Machine-learning estimates for real and hypothetical materials (not simulated directly)

* H16 N14 S4 (space group P-1, #2): ML-r2SCAN+SOC spin-splitting energy ΔE (CB) 0.0 meV
* F6 Ir1 K1 Rb2 (space group I-42d, #122): ML-r2SCAN+SOC spin-splitting energy ΔE (CB) 0.2 meV
* Ge1 La2 S6 Sn1 Zn2 (space group Pnma, #62): ML-r2SCAN+SOC spin-splitting energy ΔE (CB) 0.0 meV
* CsRbThCl6 (space group P-1): ML-r2SCAN+SOC spin-splitting energy ΔE (CB) 0.0 meV
* C15H11NO4Se (space group P-1): ML-r2SCAN+SOC spin-splitting energy ΔE (CB) 0.0 meV
* cesium aluminate (space group P4₁2₁2, #92): ML-r2SCAN+SOC spin-splitting energy ΔE (CB) 0.0 meV
* CsScCdSe3 (space group Cmcm): ML-r2SCAN+SOC spin-splitting energy ΔE (CB) 0.0 meV
* Cs1 S1 Sb1 Se1 (space group R3m, #160): ML-r2SCAN+SOC spin-splitting energy ΔE (CB) 4.4 meV